Learned estimates of DFT results for known or invented materials.

Compound	Space group	System	Theory	Result
LaMgMoO4	Cmcm, orthorhombic	at a temperature of 300 K	ML-r²SCAN+U	lattice contribution to thermal conductivity in the isotopically pure limit 6 W/(m K)
AcAlO6W	P-31c, trigonal	at a temperature of 300 K	ML-r²SCAN	lattice contribution to thermal conductivity in the isotopically pure limit 4 W/(m K)
Lu6S12U	P-1, triclinic	-	ML-r²SCAN	isotope-pure κph at room temperature, averaged over directions (BTE, r2SCAN) 2.7 W/(m K)
TlInTeSe4	I-4	at 300 K	ML-r²SCAN+rVV10	lattice contribution to thermal conductivity in the isotopically pure limit 0.6 W/(m K)
Cs6Dy4Cd6O15	P1	at 300 K	ML-r²SCAN	lattice contribution to thermal conductivity in the isotopically pure limit 1.2 W/(m K)
AlBiGeO5	Pbam, orthorhombic	at a temperature of 300 K	ML-r²SCAN	lattice contribution to thermal conductivity in the isotopically pure limit 7 W/(m K)
O5Sn2Sr	Cmce, orthorhombic	at a temperature of 300 K	ML-r²SCAN	lattice contribution to thermal conductivity in the isotopically pure limit 2.0 W/(m K)
SnNiO3	P-1	at 300 K	ML-r²SCAN+U	lattice contribution to thermal conductivity in the isotopically pure limit 12 W/(m K)
Al7LaN8	Cm, monoclinic	-	ML-r²SCAN	isotope-pure κph at room temperature, averaged over directions (BTE, r2SCAN) 23 W/(m K)
BaCeO6SrZr	P-1, triclinic	at a temperature of 300 K	ML-r²SCAN	lattice contribution to thermal conductivity in the isotopically pure limit 1.7 W/(m K)
AgMo9O3P3S27Ti2	P-1, triclinic	at a temperature of 300 K	ML-r²SCAN	lattice contribution to thermal conductivity in the isotopically pure limit 2.8 W/(m K)
Cs2F6Ge	P-3m1, trigonal	at a temperature of 300 K	ML-r²SCAN	lattice contribution to thermal conductivity in the isotopically pure limit 1.0 W/(m K)
As6Sn2Sr5	Pbam, orthorhombic	-	ML-r²SCAN+rVV10	isotope-pure κph at room temperature, averaged over directions (BTE, r2SCAN) 1.9 W/(m K)
Cr3Gd2O12	Pba2, orthorhombic	at a temperature of 300 K	ML-r²SCAN	lattice contribution to thermal conductivity in the isotopically pure limit 0.9 W/(m K)
CNa8O8Si	P4mm, tetragonal	at a temperature of 300 K	ML-r²SCAN	lattice contribution to thermal conductivity in the isotopically pure limit 1.7 W/(m K)
AuKO2	Cmcm, orthorhombic	at a temperature of 300 K	ML-r²SCAN	lattice contribution to thermal conductivity in the isotopically pure limit 6 W/(m K)
Cs4InGa3Se8	Cc	at 300 K	ML-r²SCAN	lattice contribution to thermal conductivity in the isotopically pure limit 0.31 W/(m K)
I6O12Pb	P1, triclinic	temperature: 300	ML-r²SCAN	isotope-pure κph at room temperature, averaged over directions (BTE, r2SCAN) 0.7 W/(m K)
Co3Rb2S4	Ibam, orthorhombic	at a temperature of 300 K	ML-r²SCAN	lattice contribution to thermal conductivity in the isotopically pure limit 2.0 W/(m K)
O9W2Y2	P-1, triclinic	at a temperature of 300 K	ML-r²SCAN	lattice contribution to thermal conductivity in the isotopically pure limit 2.8 W/(m K)
C4H5CuN2S3	P21/c	at 300 K	ML-r²SCAN	lattice contribution to thermal conductivity in the isotopically pure limit 1.0 W/(m K)
C13Li2Si13	R3m, rhombohedral	temperature: 300	ML-r²SCAN	isotope-pure κph at room temperature, averaged over directions (BTE, r2SCAN) 103 W/(m K)
O2RbSc	R-3m, rhombohedral	-	ML-r²SCAN	isotope-pure κph at room temperature, averaged over directions (BTE, r2SCAN) 8 W/(m K)
MnSeO4	Cmcm	at 300 K	ML-r²SCAN+U	lattice contribution to thermal conductivity in the isotopically pure limit 4 W/(m K)